Estimated by a model fitted to DFT

According to estimated HSE06, a Bi_{Si}-N_{Si} pair in zincblende Si0.5Ge0.5 (ordered alloy) has an E_b (E_F at the VBM, positive if bound) of 0.05 eV.
At the ML-HSE06 level, a Si_{O}-K_{i} pair in α-quartz silica (space group P3_221) shows an E_b (E_F at the VBM, positive if bound) of -1.16 eV.
According to estimated HSE06, Cl on O's site next to Hf on In's site in bixbyite In2O3 (space group Ia-3) has an E_b (E_F at the CBM, positive if bound) of -0.63 eV.
At the estimated HSE06 level, Hf on Zn's site next to Si on Zn's site in zinc-blende ZnS (space group F-43m) shows an E_b (E_F at midgap, positive if bound) of -1.04 eV.
According to ML-estimated HSE06, a Ba_{Ga}-Te_{P} pair in GaP (gallium phosphide) has an E_b (E_F at the CBM, positive if bound) of 0.47 eV.
At the ML-HSE06 level, a B_{C}-Mg_{Si} pair in 4H-silicon carbide (space group P6_3mc) shows an E_b (E_F at midgap, positive if bound) of -0.16 eV.
At the ML-predicted HSE06 level, a Sr_{La}-W_{La} pair in rhombohedral LAO (space group R-3c) shows an E_b (neutral pair from neutral constituents, positive if bound) of 4.09 eV.
According to estimated HSE06, a V_{O}-Li_{i} pair in beta-gallium(III) oxide (space group C2/m) has an E_b ((V_{O}-Li_{i}) (q = +3) from V_{O} (q = +2) + Li_{i} (q = +1), positive if bound) of -0.56 eV.
At the ML-estimated HSE06 level, an Ag_{Zr}-F_{O} pair in ordered Hf0.5Zr0.5O2 (space group Pc) (ordered alloy) shows an E_b ((Ag_{Zr}-F_{O}) (q = -1) from Ag_{Zr} (q = -2) + F_{O} (q = +1), positive if bound) of 0.9 eV.
At the estimated HSE06 level, Sc on Zr's site next to interstitial Fe in monoclinic ZrO2 (space group P21/c) shows an E_b ((Sc_{Zr}-Fe_{i}) (q = -2) from Sc_{Zr} (q = -1) + Fe_{i} (q = -1), positive if bound) of 0.08 eV.
At the surrogate HSE06 level, a Ga_{Mg}-La_{Mg} pair in MgO (magnesium oxide) shows an E_b (E_F at the VBM, positive if bound) of -0.31 eV.
According to surrogate HSE06, a Cl_{i}-Co_{i} pair in Si (silicon) has an E_b (neutral pair from neutral constituents, positive if bound) of 0.93 eV.
According to ML-HSE06, interstitial Li next to interstitial Li in diamond-cubic Ge (space group Fd-3m) has an E_b (E_F at the CBM, positive if bound) of 0 eV.
At the ML-predicted HSE06 level, an As_{In}-N_{P} pair in InP (indium phosphide) shows an E_b (neutral pair from neutral constituents, positive if bound) of 0.62 eV.
According to ML-predicted HSE06, Mg on Si's site next to Mn on Si's site in beta-Si3N4 (space group P63/m) has an E_b ((Mg_{Si}-Mn_{Si}) (q = -3) from Mg_{Si} (q = -2) + Mn_{Si} (q = -1), positive if bound) of -0.98 eV.
At the ML-predicted HSE06 level, a Si_{O}-H_{i} pair in anatase (titanium dioxide) shows an E_b (neutral pair from neutral constituents, positive if bound) of 0.96 eV.
At the ML-estimated HSE06 level, a V_{Ce}-V_{O} pair in ceria (cerium dioxide) shows an E_b (neutral pair from neutral constituents, positive if bound) of 4.45 eV.
At the ML-HSE06 level, a Re_{Hf}-Y_{Hf} pair in monoclinic hafnia shows an E_b ((Re_{Hf}-Y_{Hf}) (q = +2) from Re_{Hf} (q = +3) + Y_{Hf} (q = -1), positive if bound) of 0.76 eV.
According to surrogate HSE06, a Ca_{Zn}-Li_{Zn} pair in ZnSe (zinc selenide) has an E_b ((Ca_{Zn}-Li_{Zn}) (q = -1) from Ca_{Zn} (q = 0) + Li_{Zn} (q = -1), positive if bound) of 0.03 eV.
At the ML-predicted HSE06 level, a Cl_{O}-Ni_{i} pair in wurtzite beryllium oxide shows an E_b ((Cl_{O}-Ni_{i}) (q = +2) from Cl_{O} (q = +1) + Ni_{i} (q = +1), positive if bound) of -0.63 eV.
According to estimated HSE06, a Cl_{O}-Fe_{Al} pair in corundum (aluminum oxide) has an E_b ((Cl_{O}-Fe_{Al}) (q = -2) from Cl_{O} (q = -1) + Fe_{Al} (q = -1), positive if bound) of 1.78 eV.
At the surrogate HSE06 level, a Na_{Si}-O_{i} pair in sinoite (disilicon dinitride oxide) shows an E_b (E_F at the VBM, positive if bound) of 1.72 eV.
At the surrogate HSE06 level, a P_{Sc}-Sb_{Sc} pair in cubic scandia (space group Ia-3) shows an E_b ((P_{Sc}-Sb_{Sc}) (q = +2) from P_{Sc} (q = +2) + Sb_{Sc} (q = 0), positive if bound) of 0.8 eV.
At the ML-predicted HSE06 level, a Mg_{Ga}-Zn_{Ga} pair in CuAu-I ordered In0.5Ga0.5As (ordered alloy) shows an E_b ((Mg_{Ga}-Zn_{Ga}) (q = -1) from Mg_{Ga} (q = -1) + Zn_{Ga} (q = -1) + h⁺, positive if bound) of -0.1 eV.